Rough figures, taken from calculations and perturbed at random

Within approximate HSE06 hybrid DFT, Be on Ga's site next to Fe on Ga's site in wurtzite GaN (P63mc) is found to have an Eb (neutral pair from neutral constituents, energy cost of separating the pair) of 0.35 eV.
Sn_{Hf}-Sr_{Hf} in m-HfO₂ was studied in approximate HSE06 hybrid DFT (remark: some electrons of Sn_Hf–Sr_Hf(-4) may be the host's own), where its (-2/-4) defect level above the top of the valence band equals 4.82 eV.